Machine-learning estimates, not calculations

Task: estimate the ML-estimated r²SCAN+rVV10 result for Au(110) [Fm-3m] on a TiB2(0001) [P6/mmm] substrate.
Answer: W_sep 4.4 J/m^2

Task: estimate the ML-estimated r²SCAN+rVV10 result for Pd(001) deposited on C-ended Ti3AlC(111) (remark: this method has passed no lab check, and failed one on pairs that react).
Answer: W_sep 4.54 J/m^2

Q: What does ML-estimated r²SCAN+rVV10 give for YPd3(100) [Pm-3m] on a SrS2(112) [I4/mcm] substrate (remark: this method failed a lab check: work of separation)?
A: The W_sep is 1.98 J/m^2.

Task: estimate the ML-estimated r²SCAN+rVV10 result for LaOF(100) [P4/nmm] on a FeAs2(101) [Pnnm] substrate.
Answer: W_sep 0.87 J/m^2

Q: What does ML-estimated r²SCAN+rVV10 give for CoSi(100) [P2_13] on a TaB2(10-12) [P6/mmm] substrate?
A: The W_sep is 3.73 J/m^2.

Q: What does ML-estimated r²SCAN+rVV10 give for Nb5Se4(110) [I4/m] on a Hf(0001) [P6_3/mmc] substrate?
A: The W_sep is 2.56 J/m^2.

Q: What does ML-estimated r²SCAN+rVV10 give for MoO3(100) [Pnma] on a Zn2SnO4(001) [Imma] [spinel (100)] substrate?
A: The W_sep is 0.57 J/m^2.

Q: What does ML-estimated r²SCAN+rVV10 give for PbTiO3(100) [P4mm] on a FeSi(100) [P2_13] substrate?
A: The W_sep is 1.8 J/m^2.